Values estimated by a neural network for real and hypothetical materials.

According to ML-DFT-r2SCAN, the (110) surface of NaRb3Ru2O9 (space group I4mm) has a surface energy σ of 0.23 J/m².
At the ML-DFT-HSE06 level, Lu2Y7P9 (space group C2/m) shows a shear modulus of 64 GPa.
At the ML-r2SCAN+rVV10 level, a-TaGeSe (atomic ratio Ta:Ge:Se = 27:48:25) (remark: a learned potential made the glass) shows an elastic modulus of 74 GPa.
At the ML-DFT-r2SCAN level, a-In21.3Mg10.4Zn7Ga4.8O56.5 (remark: a learned potential made the glass) shows a dielectric constant κ (static) of 13.8.